Neither calculated nor measured, every value below is a machine-learned model's estimate of what the named method would find. Some random noise has been added.

For ZnF2(100) (rutile structure) coated with Ti(0001), with 8.2 Cl atoms per square nanometre at the boundary (remark: this method has passed no lab check, and failed one on pairs that react), we find the ML-predicted r²SCAN+rVV10 relaxed adhesion energy (work per area to split the interface, minimized over which surface keeps the impurity) to be 0.7 J/m2.
With ML-predicted r²SCAN+rVV10, the work of adhesion (energy per area to part the interface into relaxed surfaces, leaving the impurity where the energy is lower) for an overlayer of Sb(0001) on Al2O3(100) (β-gallia structure) with O at a coverage of 1.17 ML at the buried interface (remark: this method failed a lab check: a work of adhesion's change between two substrates) is 0.37 J/m2.
With exchange and correlation described by ML-predicted r²SCAN+rVV10, the relaxed work of separation for Cu(111) deposited over 9.8 H atoms per square nanometre on NiGe(111) (MnP structure) (remark: this method has passed no lab check, and failed one on pairs that react) is 1.4 J/m2.
Turning to the Ni(001)/Al2O3(11-20) (corundum structure) stack with an amount of C equivalent to 1/4 ML between the layers (remark: not checked against measurements), the ML-predicted r2SCAN meta-GGA work of separation amounts to 0.7 J/m2.
